Crystal; Functional; Remark; Work of separation [J/m²]
PtSb(10-11) on Cr₅B₃(101); ML-r²SCAN+rVV10; this method failed a lab check; 3.53
Pm-3m SrHg(110) on P3121 AlAsO4(10-12), fit 4; ML-r²SCAN+rVV10; this method failed a lab check; 2.56
PdHg(110) on thorium monotelluride (100), lattice match 4; ML-r²SCAN+rVV10; this method failed a lab check; 3.33
Cmcm ZrSi2(010) on Pna21 BiInO3(010); ML-r²SCAN+rVV10; this method failed a lab check; 2.67
silica(100) (I-42d) on dicalcium aluminate (010); ML-r²SCAN+rVV10; this method failed a lab check; 3.13
aluminum(110) on dititanium oxide (0001); ML-r²SCAN+rVV10; this method failed a lab check; 3.55
R-3m Bi4Se3(0001) on Im-3m W(100), fit 4; ML-r²SCAN+rVV10; this method failed a lab check; 2.91
P21/c PrCuS2(001) on P63mc BeO(0001)A; ML-r²SCAN+rVV10; this method failed a lab check; 1.22
Ti₈C₅(0001) on titanium carbide (100), lattice match 2; ML-r²SCAN+rVV10; this method failed a lab check; 4.32
arsenic(0001) on Ca₃VN₃(100); ML-r²SCAN+rVV10; this method failed a lab check; 0.71
hexagonal cobalt(0001) on La₂Pd₂O₅(100); ML-r²SCAN+rVV10; this method failed a lab check; 1.64
discandium carbide (0001) on rubidium azide (001); ML-r²SCAN+rVV10; this method failed a lab check; 2.26
tetragonal germanium dioxide (110) on aluminum nitride (10-10), lattice match 2; ML-r²SCAN+rVV10; this method failed a lab check; 1.45
bismuth silicon oxide (110) on barium stannate (100), lattice match 3; ML-r²SCAN+rVV10; this method failed a lab check; 1.31
zinc oxide (0001)A on strontium nitride iodide (0001); ML-r²SCAN+rVV10; this method failed a lab check; 0.88
R-3 MgPSe3(0001) on Pn-3m GeC2N4(100); ML-r²SCAN+rVV10; this method failed a lab check; 0.22
cesium(100) on magnesium(10-10); ML-r²SCAN+rVV10; this method failed a lab check; 0.52
BaAg₅(10-10) on cobalt aluminide (111); ML-r²SCAN+rVV10; this method failed a lab check; 2.61
platinum manganese (110) on nickel chloride (0001); ML-r²SCAN+rVV10; this method failed a lab check; 0.65
P63/mmc InSe(0001) on R-3m Bi3Se4(0001); ML-r²SCAN+rVV10; this method failed a lab check; 0.25
tungsten disulfide (0001) on zinc diarsenide (100); ML-r²SCAN+rVV10; this method failed a lab check; 0.31
Pa-3 RuS2(100) on F-43m ZnS(100); ML-r²SCAN+rVV10; this method failed a lab check; 1.14
titanium dioxide (112) (I4₁/amd) on HfGeS₄(010) (Cmc2₁); ML-r²SCAN+rVV10; this method failed a lab check; 0.25
yttrium orthosilicate (20-1) on ε-GaSe(0001); ML-r²SCAN+rVV10; this method failed a lab check; 0.33
P63/mmc Ti(10-10) on I4/mcm Nb5Si3(101); ML-r²SCAN+rVV10; this method failed a lab check; 4.68
manganese telluride (10-12) on PZT 50/50 (110) [perovskite (100)]; ML-r²SCAN+rVV10; this method failed a lab check; 0.81
R-3m PtCoO2(0001) on P4/nmm NaMgAs(001); ML-r²SCAN+rVV10; this method failed a lab check; 2.07
nickel monoaluminide (110) on tantalum hemicarbide (10-10); ML-r²SCAN+rVV10; this method failed a lab check; 4.07
F-43m BeTe(110) on P3221 SiO2(01-11); ML-r²SCAN+rVV10; this method failed a lab check; 0.99
gallium borate (10-11) on CdZnTe₂(001) [zincblende (100)]; ML-r²SCAN+rVV10; this method failed a lab check; 0.51
dinickel boride (211) on Cs₂HgO₂(001); ML-r²SCAN+rVV10; this method failed a lab check; 0.41
rhombohedral barium titanate (11-20) on strontium oxide (100); ML-r²SCAN+rVV10; this method failed a lab check; 0.65